Estimates, from a fitted model

Property summary for Mn2C2O: ML-estimated thermal conductivity, 5.2 W/m·K.
Property summary for Ce3N2O3: ML-estimated thermal conductivity, 11.1 W/m·K.